ML estimates (not first-principles results)

formula, space group, method, result
LaCoAsO6, C2, ML-r2SCAN+U shifted to the HSE06 gap, birefringence at 589 nm 0.183
Ba3Fe2O5Se, P2/m, ML-r2SCAN shifted to the HSE06 gap, refractive index at long wavelengths 2.18
ZnAlBiO4, Imma, ML-HSE06, refractive index 2.14
Cd2SnSiAs4, I-4, ML-r2SCAN+rVV10 shifted to the HSE06 gap, birefringence at long wavelengths 0.0192
LiYSc2Te3Se3, Immm, ML-r2SCAN+rVV10, elastic constant (C66) 24.3 GPa
Li2CuPIrBr2Cl3, P21/c, ML-r2SCAN+rVV10 shifted to the HSE06 gap, birefringence at long wavelengths 0.239
K3NaNi4P4, R32, ML-r2SCAN, colour CIELAB (L*) 69.0
La2Mg2Sc3Sn6Pd, Pm, ML-r2SCAN, Young's modulus 84 GPa